# Learned estimates of DFT results for materials that may not exist

Formula & Symmetry & Theory & Remark & Predicted band gap [eV] \\
\hline
AuZnSeCl & Pmmn, No. 59 & ML-HSE06+D3 & - & 2.65 \\
Fe2CoCuTeO8 & P-1, No. 2 & ML-HSE06 hybrid DFT & - & 2.13 \\
Ca4Mg8Te9Se3 & Cm, No. 8 & ML-HSE06 hybrid DFT & - & 2.84 \\
MgHgIn4Se8 & F-43m & ML-HSE06 hybrid DFT & - & 0.91 \\
Al3C2N & R-3m, No. 166 & ML-HSE06 hybrid DFT & - & 1.16 \\
Cu3Sn2Si3P6 & I-43m & ML-HSE06 hybrid DFT & - & 0.68 \\
Cs4NaGd2TlI12 & R-3m, No. 166 & ML-HSE06 hybrid DFT & - & 3.43 \\
TlSbSeS & P2_1/m, No. 11 & ML-DD-r2SCANH with spin-orbit coupling & - & 0.75 \\
La2HfZrTl2S8 & P-1, No. 2 & ML-HSE06 hybrid DFT & - & 1.98 \\
VSi23O48 & P1, No. 1 & ML-HSE06 hybrid DFT & - & 3.37 \\
Li2Al2V2O9 & P-3c1, No. 165 & ML-HSE06 hybrid DFT & - & 4.24 \\
Rb2Si4S9 & P-1, No. 2 & ML-HSE06 hybrid DFT & - & 3.98 \\
K3SiSe3 & C2/m & ML-HSE06 hybrid DFT & - & 3.37 \\
Li4P2Se6 & C2/m, No. 12 & ML-HSE06 hybrid DFT & - & 2.59 \\
FeTi5(PN4)6 & P1, No. 1 & ML-HSE06 hybrid DFT & - & 0.99 \\
LaAu6Mg2Al & P4mm, No. 99 & ML-HSE06 hybrid DFT & - & 0.00 \\
Mg4HfS6 & C2/m & ML-HSE06 hybrid DFT & - & 2.73 \\
AgFeGe2F11 & C2/m, No. 12 & ML-HSE06 hybrid DFT & - & 3.03 \\
CsSbSeO6 & Imma, No. 74 & ML-HSE06 hybrid DFT & - & 2.24 \\
Ag4Ru4O13 & P2/c, No. 13 & ML-HSE06 hybrid DFT & - & 0.00 \\
Sr6Ta6NbSnO25 & P-1, No. 2 & ML-HSE06 hybrid DFT & - & 1.07 \\
Ta2PtO7 & C2/m, No. 12 & ML-HSE06 hybrid DFT & - & 2.29 \\
AgGa2O2(VO4) & C2/c, No. 15 & ML-HSE06 hybrid DFT & - & 3.57 \\
Zn9O8F2 & P-4m2 & ML-DD-r2SCANH with spin-orbit coupling & - & 3.63 \\
Li16Fe8B7IrO32 & C2 & ML-HSE06 hybrid DFT & - & 2.18 \\
Ba3Ge2Bi3P3O19 & P3 & ML-HSE06 hybrid DFT & - & 4.58 \\
C4H14ClErO9 & C2/c, No. 15 & ML-DD-r2SCANH with spin-orbit coupling & 4f levels left out & 9.42 \\
BiInO4 & P-42_1m, No. 113 & ML-HSE06 hybrid DFT & - & 0.72 \\
Na2Ga4O7 & C2/c, No. 15 & ML-DD-r2SCANH with spin-orbit coupling & - & 6.15 \\
Rb4La4Ti3PbO15 & Pmma, No. 51 & ML-DD-r2SCANH with spin-orbit coupling & - & 4.00 \\
La3B3N3Bi & R3 & ML-HSE06 hybrid DFT & - & 0.09 \\
C24H12I4N2 & P-1, No. 2 & ML-HSE06 hybrid DFT & - & 1.90 \\